crystal, symmetry, system, method, ionization potential [eV]
BaBiPuO6(0001), P-31c, from the bulk band edges, ML-r²SCAN+U, 4.5
Ge2O3(3-1-21), R-3, from the bulk band edges, ML-HSE06, 6.2
Sr2ZnSiS5(100), Pbca, from the bulk band edges, ML-HSE06, 6.3
MgCoSnF6(0001), P312, from the bulk band edges, ML-r²SCAN+U, 6.1
NaLiMgSe2(0001), P3m1, from the bulk band edges, ML-r²SCAN+rVV10, 4.0
ordered Hf0.75Ti0.25O2(10-2), P-1, from the bulk band edges, ML-HSE06, 7.3
Cs2CoF6(100), Fm-3m, from the bulk band edges, ML-HSE06, 8.8
KRbTi3Sn4O13, P1, "(03-2) surface, from the bulk band edges", ML-HSE06, 5.7